## Nb(110) bonded to berlinite-structured GaPO4(01−12)
ML-r2SCAN+rVV10 with HSE06 band edges results
Φ_Bn: 2.28 eV

## Pd(001) on BiOCl(001) (matlockite structure)
ML-r2SCAN+rVV10 with HSE06 band edges results
Φ_Bn: 0.13 eV

## CuAu(101) bonded to zircon-structured HfSiO4(100)
ML-r2SCAN+rVV10 with HSE06 band edges results
Φ_Bn: 2.86 eV

## Co(0001) bonded to TiO2(110) (brookite type)
ML-r2SCAN+rVV10 with HSE06 band edges results
Φ_Bn: 0.44 eV

## Ag(001) bonded to SiO2(101) (α-cristobalite type)
ML-r2SCAN+rVV10 with HSE06 band edges results
Φ_Bn: 3.43 eV

## Sc(0001) bonded to wolframite-structured InTaO4(010)
ML-r2SCAN+rVV10 with HSE06 band edges results
Φ_Bn: 1.04 eV

## Re(0001) on La-ended La2SiO5(010) (X1 oxyorthosilicate structure)
ML-r2SCAN+rVV10 with HSE06 band edges results
Φ_Bn: 2.30 eV

## La(001) on LaInO3(001) (orthorhombic perovskite structure)
ML-r2SCAN+rVV10 with HSE06 band edges results
Φ_Bn: 0.65 eV